1. SrNiAs in P2_1/c: ML-r2SCAN predicted energy gap 0.0 eV
2. Ca6ZnCd2Co5P in P4/mmm: ML-r2SCAN predicted energy gap 0.0 eV
3. Nb3SeI6Br in P3m1: ML-r2SCAN+rVV10 predicted energy gap 0.8 eV
4. Rh5Zn4Ga in Ibam: ML-r2SCAN predicted energy gap 0.0 eV
5. Sc5Pb2Sn2 in P4/nmm: ML-r2SCAN+rVV10 predicted energy gap 0.0 eV
6. Ag7AsO6 in P2_13: ML-r2SCAN predicted energy gap 0.4 eV
7. In4C in P2_1/m: ML-r2SCAN predicted energy gap 0.0 eV
8. Sr8Y14Sc2Pb8CN7 in P4/mmm: ML-r2SCAN+rVV10 predicted energy gap 0.0 eV